Machine-learning estimates, not calculations

film of chromium aluminum carbide (0001) on pentamolybdenum trisilicide (110) by ML-estimated r2SCAN+rVV10 → work of separation 5.28 J/m²
film of Li2CeP2(0001) on SrMg2Sb2(0001) by ML-estimated r2SCAN+rVV10 → work of separation 0.64 J/m²
film of MgRh2O4(100) on SnF3(100) by ML-estimated r2SCAN+rVV10 → work of separation 1.51 J/m²
film of LaPb3(111) on nickel(110) by ML-estimated r2SCAN+rVV10 → work of separation 2.86 J/m²
Pm-3m TiRu(100) on R3m NiS(11-20) by ML-estimated r2SCAN+rVV10 → work of separation 4.06 J/m²
film of potassium azide (112) on Pb2OClF(010) by ML-estimated r2SCAN+rVV10 → work of separation 0.29 J/m²
P63/mcm Zr5Si3(10-10) on I4/mmm Sr2ZnN2(001) by ML-estimated r2SCAN+rVV10 (remark: this method failed a lab check: work of separation) → work of separation 2.38 J/m²
film of gold(111) on magnesium orthogermanate (110) by ML-estimated r2SCAN+rVV10 (remark: this method failed a lab check: work of separation) → work of separation 0.88 J/m²
film of hafnium disilicide (001) on Nb3B4(001) by ML-estimated r2SCAN+rVV10 → work of separation 3.74 J/m²
P63/mmc Zr(10-11) on Fm-3m PbS(110) by ML-estimated r2SCAN+rVV10 (remark: this method failed a lab check: work of separation) → work of separation 2.52 J/m²
Tl(0001) on Na2O(110) (antifluorite structure) by ML-estimated r2SCAN+rVV10 (remark: this method failed a lab check: a work of adhesion's change between two substrates) → work of separation 0.81 J/m²
MnP-type nickel monosilicide (111) with a copper(001) overlayer by ML-estimated r2SCAN+rVV10 (remark: this method has passed no lab check, and failed one on pairs that react) → work of separation 3.09 J/m²
Pnma Ni2Si(101) on I-42d CuPN2(100) by ML-estimated r2SCAN+rVV10 (remark: this method failed a lab check: work of separation) → work of separation 2.99 J/m²
film of calcium bromide (010) on Ba2HfS4(001) by ML-estimated r2SCAN+rVV10 → work of separation 0.36 J/m²
film of titanium trialuminide (112) on hexagonal copper aluminum oxide (11-20) by ML-estimated r2SCAN+rVV10 (remark: this method failed a lab check: work of separation) → work of separation 1.41 J/m²
Cmc21 SrBi2Ta2O9(100) on Pbca PdS2(001) by ML-estimated r2SCAN+rVV10 → work of separation 0.42 J/m²